Approximate values from a learned model (not first-principles results).

According to ML-r2SCAN+rVV10, Mg2HfO3 (space group #164) has an E_form of -2.88 eV atom⁻¹. According to ML-r2SCAN, the (111) surface of HfS (space group P4/nmm) has a work function Φ of 3.34 eV. At the ML model of the study of adsorption in HSE06 (starting from r2SCAN's structures) level, the (21-31) SrGe(BO3)2 surface (space group #167) shows an E_ads of NH3 (HSE06) of -1.04 eV. According to ML-r2SCAN, HfSc7Al14Si7Ag2Ge (space group #6) has a plasma frequency of 3.27 eV. At the ML-r2SCAN level, TaGe2 on 3C-SiC(001) shows an interface energy of 2.27 J/m^2. According to ML-r2SCAN, ScIrGe3 (space group #107) has a ρ(300 K) of 42.6 μΩ-cm. According to ML-r2SCAN+rVV10 with HSE06 band edges, the titanium aluminide (101)/rutile-structured germanium dioxide (101) interface has a φBn of 0.31 eV. At the ML-r2SCAN and r2SCAN+rVV10 level, Ba5OSe4 (space group I4) shows a total (electronic + ionic) dielectric constant of 18.2. According to ML-r2SCAN, a film of IrSn2 on InAlAs2(110) has an interface energy of 0.86 J/m^2. At the ML-r2SCAN level, Ru2Si on ZnTe(110) shows an interface energy of 1.32 J/m^2. At the ML-PBEsol level, the (10-14) surface of La2PS (space group R-3m) shows a work function Φ of 2.60 eV. At the ML-r2SCAN+rVV10 level, TlGaAg2I8 (space group P1) shows an effective mass of electrons of 1.02 m_0. At the ML-r2SCAN+rVV10 level, amorphous Ta2O5-BaO (46.2 mol% BaO, balance Ta2O5) (remark: a learned potential made the glass) shows a mass density (ρ) of 7.03 g/cm3. According to ML-HSE06, the (11-1) Mg3Ta2O8 surface (space group #15) (from the bulk band edges) has a VBM depth below vacuum of 8.32 eV. At the ML-r2SCAN level, Ba4Mg3CoSn8Se24 (space group P-3) shows a G of 18.1 GPa. At the ML-r2SCAN level, YAg on SiGe(110) shows an interface energy of -0.74 J/m^2. At the ML-r2SCAN+U level, NiSn2Fe3(AsO4)6 (space group P1) shows a mh* of 16.0 m_0. At the ML-r2SCAN+rVV10 level, the thallium(0001)/barium fluoride (111) interface (remark: this method failed a lab check) shows a work of separation of 0.31 J/m^2. At the ML-HSE06+SOC level, InP0.375As0.625/In0.3125Al0.6875As0.875Sb0.125 (substrate: InP(001)) (remark: this method failed a lab check) shows a ΔEc (In0.3125Al0.6875As0.875Sb0.125 relative to InAs0.625P0.375) of 0.76 eV. At the ML-r2SCAN level, CdTi(BO3)2 (space group #148) shows an E_form of -2.59 eV atom⁻¹. At the ML-r2SCAN+rVV10 with HSE06 band edges level, the silver(001)/potassium magnesium fluoride (110) interface shows a φBn of 3.33 eV. At the ML-r2SCAN level, Ru6B (space group #13) shows a predicted E_gap of 0.00 eV. According to ML-r2SCAN+rVV10 with HSE06 band edges, R-3m Bi4Se3(0001) on P-3m1 Ge2Sb2Te5(0001) (remark: this method failed a lab check) has a φBn of 0.07 eV. At the ML-r2SCAN level, CaPN2 (space group P1) shows a G of 49 GPa. At the ML-r2SCAN level, LaAu3Sc4O12 (space group #204) shows a high-frequency dielectric constant ε∞ of 5.72. At the ML-r2SCAN level, Ag3Zn (space group #139) shows a predicted E_gap of 0.00 eV. At the ML model of a dielectric-dependent hybrid+SOC level, silver niobate/Ba0.5Sr0.5Sn0.5Ti0.5O3 (substrate: KTaO3(001)) (remark: this method failed a lab check) shows a ΔEc (Ba0.5Sr0.5Sn0.5Ti0.5O3 relative to AgNbO3) of 1.89 eV. At the ML-r2SCAN level, a crystalline Mo3NbN4 gate on amorphous hafnium oxide, interfacial oxygen 7 nm⁻² (remark: a learned potential made the glass; this method failed a lab check) shows an effective gate work function φm,eff of 5.30 eV. At the ML-r2SCAN level, NbPtRhZn (space group I-4m2) shows a plasma frequency of 2.56 eV. At the ML model of a dielectric-dependent hybrid+SOC level, β-AlGa0.75In0.25O3/β-Ga2O3 (substrate: β-Al0.25Ga1.75O3(010)) (remark: this method failed a lab check) shows a ΔEc (β-Ga2O3 relative to β-AlIn0.25Ga0.75O3) of -0.62 eV. According to an ML model of a dielectric-dependent hybrid+SOC, KTa0.25Sb0.75O3/AgNbO3 on AgSbO3(001) (remark: this method failed a lab check) has a ΔEv (KTa0.25Sb0.75O3 relative to AgNbO3) of -1.46 eV. At the ML-r2SCAN, quasi-harmonic to first order level, Be6Si4Ge2As3P9 (space group C2) shows an average linear CTE at 300 K (r2SCAN) of 4.9 10⁻⁶/K.